In place of calculations or measurements, all entries below give a machine-learned model's estimate of what the named method would yield. Some random noise has been added.

For Sn on Si's site next to Y on Si's site in zinc-blende SiGe (F-43m, an ordered alloy), ML-predicted HSE06 gives the binding energy (positive if they attract) (between neutral defects) as about 0.0 eV.
Note that the ML-predicted r2SCAN segregation energy per dopant atom for the B-on-Si substitution at the interface of Pd₂Ge (Fe2P type) on Si(111) (remark: an idealized interface) is about -0.4 eV.
With the ML-predicted r²SCAN+rVV10 functional, the relaxed work of adhesion for Cu(111) on paratellurite-type TeO₂(101) with 12.8 C atoms per square nanometre trapped beneath the film (remark: this method failed a lab check: a work of adhesion's change between two substrates) works out to 0.41 J/m^2.
With ML-predicted r2SCAN, the interfacial work of separation (both surfaces relaxed, impurity retained by the one that binds it more strongly) for Pt(111) deposited over an amount of P equivalent to 0.58 ML on ZrO₂(001) (tetragonal zirconia type) (remark: not checked against measurements) is 0.1 J/m^2.
Question: For the Sb_Si substitutional defect at an interface site in the HfGe/SiGe(001) stack (remark: an idealized interface), what is the dopant segregation energy (positive if the dopant prefers the semiconductor interior to every interface site) in ML-predicted r2SCAN? Answer: -0.8 eV.
If ML-predicted r2SCAN is used for C occupying one Si site at an interface site in the Ga/Si(111) stack (remark: an idealized interface), the resulting best-site segregation energy is about -0.3 eV.
With the ML-predicted HSE06 functional, the E_bind (> 0 is attractive) for neutral defects for the Au(i)–Au(i) center in zinc blende Si0.5Ge0.5 (alloy with ordered site occupancy) works out to 1.3 eV.
